Estimates, from a fitted model

# ML-estimated lattice constant a [Å]; ML-estimated thermal conductivity κ [W/mK]
Ca₄BiAsO (I4mm) | 4.659 1.35
EuAl₈Ag₄ (I4/mmm) | 9.51 22.4
KTi₂GeH₄O₉ (P4₂/mcm) | 7.05 1.70
BaCo2C2 (I4/mmm) | 3.744 5.5
TiMnFeNi (Fm3̄m) | 5.855 14.6
NaSc₀.₀₅Cr₀.₉₅Te₂ (P3̄m1) | 4.114 1.45
Y2Fe12As7 (P-6) | 8.68 1.86
GdHg₂ (P6₃/mmc) | 4.866 12.4
CuBi₀.₉Pb₀.₁TeO (P4/nmm) | 4.061 0.81
Ce₀.₈La₀.₂Au₀.₉₄₇Sb₂ (P4/nmm) | 4.552 6.6
AlZnGaO₄ (R3̄m) | 4.122 8.8
Cs₂TlVI₆ (Fm3̄m) | 12.07 0.349
K₂MnTi₂O₇ (P4̄2₁m) | 7.93 2.06
CsLiSe (P4/nmm) | 4.676 1.01
PbCr₂O₄ (Fd3̄m) | 8.32 3.68
Zr₄SiC₃ (P6₃/mmc) | 3.291 28.0
PbS₀.₉₃₅Te₀.₉₃₅ (I4/mmm) | 5.350 0.74
CdAl₁.₇In₀.₃Se₄ (I4̄) | 5.829 1.48
Er₆ZnTe₂ (P6̄2m) | 8.96 2.91
Mo0.9W0.1N0.98 (Fm-3m) | 5.818 22.5
GePdIr (P4/nmm) | 5.136 6.9
Cu₅Mn (F4̄3m) | 5.447 73
BaMnSbO₆ (P312) | 5.178 3.50
Ni(GaH4)2 (P-3m1) | 5.801 3.59
SmTc2 (P63/mmc) | 6.74 11.9
GaIrNiPd₀.₂Rh₀.₈ (Fm3̄m) | 5.538 20.0
Fe0.63Ni0.16Ti0.16Co0.05 (Fm-3m) | 7.08 14.4
F₁₂Hf₃Rb₂S (R3̄m) | 6.73 1.39
Eu2Si3Co (P6/mmm) | 6.83 3.50
Ti₄Os₂N (Fd3̄m) | 11.21 6.1
Rb₄I₂S (I4/mmm) | 5.827 0.68
Yb₈Pd₃ (R3̄c) | 10.03 4.58